Estimates for ideal, clean interfaces

ML-r2SCAN+rVV10 run on TbMg(100) on a Ta2O5(110) substrate (remark: this method failed a lab check: work of separation) finished: W_sep = 2.7 J/m²